Estimated by a model fitted to DFT

Compound & Theory & Remark & Ideal work of separation [J/m²] \\
\hline
C2/m NbTe2(20-1) on Pmn21 Cu2CdSiS4(010) & surrogate r2SCAN+rVV10 & this method failed a lab check: work of separation & 0.4 \\
NbAu2(10-10) with a Pb(100) overlayer & surrogate r2SCAN+rVV10 & - & 2.4 \\
Cu2ZnSiS4(010) with a ZnF2(100) overlayer & surrogate r2SCAN+rVV10 & - & 0.4 \\
Mo3Ge(100) with a CoGa(111) overlayer & surrogate r2SCAN+rVV10 & - & 4.8 \\
As2Se3(010) with a PbS(110) overlayer & surrogate r2SCAN+rVV10 & - & 0.4 \\
Pmmn Ag3Sn(021) on P-3m1 AgScSe2(10-12) & surrogate r2SCAN+rVV10 & this method failed a lab check: work of separation & 0.9 \\
TiN(100) with a Cr(111) overlayer & surrogate r2SCAN+rVV10 & - & 2.7 \\
NiSi(001) with a Ni3B(001) overlayer & surrogate r2SCAN+rVV10 & - & 5.2 \\
Pb3O4(100) with a CoGa(110) overlayer & surrogate r2SCAN+rVV10 & this method failed a lab check: work of separation & 1.5 \\
Ca2Si(100) with a HoRh(110) overlayer & surrogate r2SCAN+rVV10 & this method failed a lab check: work of separation & 1.4 \\
TlAgTe(101) with a MoB2(01-12) overlayer & surrogate r2SCAN+rVV10 & this method failed a lab check: work of separation & 1.4 \\
LaPt2(110) with a ZrSi(010) overlayer & surrogate r2SCAN+rVV10 & - & 2.9 \\